Machine-learning estimates, not calculations

P63/mmc Tc(0001) on Fd-3m YNi2(111) / ML-estimated r2SCAN+rVV10 / work of separation 3.6 J/m²
Pd13Te3(111) (Fd-3m) with a LaRh2(111) (Fd-3m) overlayer / ML-estimated r2SCAN+rVV10 / work of separation 3.7 J/m²
NbN(10-11) (P-6m2) with a VH2(111) (Fm-3m) overlayer / ML-estimated r2SCAN+rVV10 / work of separation 3.3 J/m²
Im-3m Mo(100) on Pnma Ir3Si4(100) / ML-estimated r2SCAN+rVV10 / work of separation 5.1 J/m²
HfB2(0001) (P6/mmm) with a Ta(100) (Im-3m) overlayer / ML-estimated r2SCAN+rVV10 / work of separation 6.3 J/m²
P6/mmm LaCu2(0001) on R-3c LaAlO3(01-12) / ML-estimated r2SCAN+rVV10 (remark: this method failed a lab check: work of separation) / work of separation 1.2 J/m²
P-62m Pt2Ge(10-11) on Pnma NiSi(001) / ML-estimated r2SCAN+rVV10 / work of separation 3.1 J/m²
Pd(100) (Fm-3m) with a TbTe(100) (Fm-3m) overlayer / ML-estimated r2SCAN+rVV10 / work of separation 2.9 J/m²
Pd3P2S8(0001) (P-3m1) with a Pt2Ge3(100) (Pnma) overlayer / ML-estimated r2SCAN+rVV10 (remark: this method failed a lab check: work of separation) / work of separation 0.7 J/m²
P63/mmc Ti(0001) on P63/mmc Ru(10-10) / ML-estimated r2SCAN+rVV10 / work of separation 6.1 J/m²
P6222 NbSi2(0001) on P63mc CdSe(10-10) / ML-estimated r2SCAN+rVV10 (remark: this method failed a lab check: work of separation) / work of separation 1.2 J/m²
P63/mmc Ti2GaC(10-10) on P63/mmc Er(0001) / ML-estimated r2SCAN+rVV10 / work of separation 2.5 J/m²
AlSb(111)B (F-43m) with a CuPN2(100) (I-42d) overlayer / ML-estimated r2SCAN+rVV10 / work of separation 2.3 J/m²
Fm-3m Co2MnSi(111) on P41212 TeO2(110) / ML-estimated r2SCAN+rVV10 (remark: this method failed a lab check: work of separation) / work of separation 2.4 J/m²
La(001) coating on orthorhombic perovskite-structured CaZrO3(001) / ML-estimated r2SCAN+rVV10 (remark: this method failed a lab check: a work of adhesion's change between two substrates) / work of separation 1.4 J/m²
CaNb2O4(010) (Pbcm) with a Pt2B(0001) (P63/mmc) overlayer / ML-estimated r2SCAN+rVV10 (remark: this method failed a lab check: work of separation) / work of separation 1.8 J/m²